Output of a DFT surrogate for materials that may not exist:

[ML-r2SCAN with HSE06's shift] amorphous SiSbSe (atomic ratio Si:Sb:Se = 39:28:33) (remark: a learned potential made the glass; this method failed a lab check): predicted E_g (Tauc) = 0.95 eV
[ML-r2SCAN with HSE06's shift] amorphous Co74Si26 oxide (remark: a learned potential made the glass; this method failed a lab check): predicted E_g (Tauc) = 3.94 eV
[ML-r2SCAN with HSE06's shift] amorphous Ga70Ge13Te17 (remark: a learned potential made the glass; this method failed a lab check): predicted E_g (Tauc) = 0.69 eV
[ML-r2SCAN with HSE06's shift] amorphous AsTeSe (atomic ratio As:Te:Se = 14:18:68) (remark: a learned potential made the glass; this method failed a lab check): predicted E_g (Tauc) = 1.09 eV
[ML-r2SCAN with HSE06's shift] amorphous Zn70Ti30 oxide (remark: a learned potential made the glass; this method failed a lab check): predicted E_g (Tauc) = 3.76 eV
[ML-r2SCAN with HSE06's shift] amorphous Ge–Zr–O (31 at.% Ge, 2.3 at.% Zr and 66.7 at.% O) (remark: a learned potential made the glass; this method failed a lab check): predicted E_g (Tauc) = 4.98 eV
[ML-r2SCAN with HSE06's shift] amorphous Mg–Hf–O (26.6 at.% Mg, 15.6 at.% Hf and 57.8 at.% O) (remark: a learned potential made the glass; this method failed a lab check): predicted E_g (Tauc) = 5.39 eV
[ML-r2SCAN with HSE06's shift] amorphous Zr–Nb–La–O (19.8 at.% Zr, 7.6 at.% Nb, 5.6 at.% La and 67 at.% O) (remark: a learned potential made the glass; this method failed a lab check): predicted E_g (Tauc) = 4.56 eV